All values below are estimates from a machine-learned model of what the named method would give, not calculations or measurements. Some random noise has been added.

The total binding energy (neutral cluster relative to all its separate neutral parts, positive if bound) for the vacancy-dopant cluster BiMgV in diamond cubic silicon, according to ML-predicted HSE06 hybrid DFT, is 4.37 eV.
The binding energy E_b (> 0 is attractive) for neutral pair from neutral constituents for a nearest-neighbor Zr_Ge–Nb_Si pair in zincblende SiGe (F-43m, No. 216, an ordered alloy), according to ML-predicted HSE06 hybrid DFT, is 2.64 eV.
Result for a barium–platinum defect pair (Ba(Ge)–Pt(Ge)) in diamond-cubic germanium, ML-predicted HSE06 hybrid DFT level, pairing energy (neutral pair from neutral constituents, positive if bound): 1.11 eV.
Note on substitutional sodium adjacent to an interstitial carbon atom (Na_Si–C_i) in diamond cubic Si (Fd-3m, no. 227): pairing energy (neutral defects, energy cost of separating the pair) with ML-predicted HSE06 hybrid DFT is 3.0 eV.
With ML-predicted HSE06 hybrid DFT, the neutral-interstitial binding energy for the complex formed when a single Cr interstitial joins a vacancy with three B on neighbouring lattice sites in diamond-cubic Ge (Fd-3m, No. 227) is 3.6 eV.
The ML-predicted HSE06 hybrid DFT prediction for the stepwise interstitial binding energy of the N_i defect held at a monovacancy with one Te substituted in its first shell in germanium (remark: all defects neutral) is about 3.2 eV.
If ML-predicted HSE06 hybrid DFT is used for the (Ga_{Ge} + Sc_{i}) complex in zinc-blende Si0.5Ge0.5 (an ordered alloy), the resulting association energy for neutral pair from neutral constituents (positive if bound) is 1.9 eV.
Using ML-predicted HSE06 hybrid DFT, we find that the pairing energy for neutral defects (> 0 is attractive) for a complex of a Mg-on-Si substitution and Mn in an interstitial position in zinc blende Si₀.₅Ge₀.₅ (F4̄3m, modeled as an ordered alloy) is 1.68 eV.
We report the ML-predicted HSE06 hybrid DFT complex binding energy (positive if bound) for neutral pair from neutral constituents for H on Ge's site next to Ta on Si's site in zinc-blende SiGe (F-43m, an ordered alloy) as 3.2 eV.
